Estimates, from a fitted model

Columns: ML-estimated average atomic volume [Å³ per atom]; ML-estimated thermal conductivity [W/(cm K)]
V4Fe9Br2O18 (P-1), 12.6 0.032
K2NiP2WO10, 13.8 0.020
SrLi2SiCl4, 22 0.011
Ga2Mo3O12 (Pba2), 15.6 0.037
ReNa8Br6N2 (Fm-3m), 23 0.011
HoLa2IO4, 19.3 0.027
Na3EuP3O9, 13.4 0.024
Na4Zn(GeSe3)2, 25 0.0073
EuY2FeO5, 13.4 0.028
NdCu5In, 15.9 0.34
RbLiCdS2, 24 0.017
AgO3, 13.1 0.054
Gd2BaAl2O7, 12.3 0.027
BaAgF4 (I4/mcm), 17.2 0.015
Ni3H2P4Fe2O16, 10.5 0.030
B4In3LaO12, 11.2 0.040